Estimated by a model fitted to DFT

Task: estimate the ML-estimated HSE06 result for a nearest-neighbor pair of interstitial O and a Ni atom at an interstitial site in HfO2 [Pca21] (remark: shallow levels aren't counted).
Answer: (-1/-2) level measured from the valence band maximum 3.54 eV

Q: What does ML-HSE06 give for the Mg_Si-N_Si pair in 4H-SiC?
A: The binding energy (attraction positive) for Mg_Si(-1) + N_Si(+1) → Mg_Si–N_Si(0) is 1.33 eV.